# Learned estimates of DFT results (not calculations)

When AlAg6Fe [P4/mmm, tetragonal] is calculated with ML-r2SCAN, the plasma energy is 5.31 eV.
We ran ML-r2SCAN on Ga6IrRh5 [Immm, orthorhombic] and found that its plasma energy is 4.65 eV.
When BaEu2Tl6Ru [Cmcm] is calculated with ML-r2SCAN, the plasma energy is 2.34 eV.
When Pd12Ir3Sc [P4/mmm, tetragonal] is calculated with ML-r2SCAN, the plasma energy is 4.04 eV.
When AuPtCa2N [Cmmm, orthorhombic] is calculated with ML-r2SCAN, the plasma energy is 3.56 eV.
When BiGa2Mg4Sb [P4/mmm, tetragonal] is calculated with ML-r2SCAN, the plasma energy is 6.58 eV.
When Co6Fe6V2BSb6 [R3m, rhombohedral] is calculated with ML-r2SCAN, the plasma energy is 1.58 eV.
When AgRh3La2P4 [P-4m2, tetragonal] is calculated with ML-r2SCAN, the plasma energy is 3.67 eV.
We ran ML-r2SCAN on Mg7Ir3 [Immm, orthorhombic] and found that its plasma energy is 4.09 eV.
When Ni4Nb8Ho3Se24 [Cmm2, orthorhombic] is calculated with ML-r2SCAN, the plasma energy is 0.94 eV.
When V8Si3Ni4As3 [Amm2] is calculated with ML-r2SCAN, the plasma energy is 1.27 eV.
When Zn6AuAg5 [Immm, orthorhombic] is calculated with an ML model of the bands' velocities (r²SCAN, with PBEsol's spin-orbit correction), the r2SCAN plasma frequency is 8.28 eV.
We ran ML-r2SCAN on Ca8Ga2P [C2/m] and found that its plasma energy is 1.87 eV.
We ran ML-r2SCAN on SnPtMgCa [Cmc21, orthorhombic] and found that its plasma energy is 3.79 eV.
We ran ML-r2SCAN on Al8SAs7 [Fm-3m] and found that its r2SCAN plasma frequency is 3.68 eV.
When In16CuCr2 [R3m, rhombohedral] is calculated with ML-r2SCAN, the plasma energy is 3.76 eV.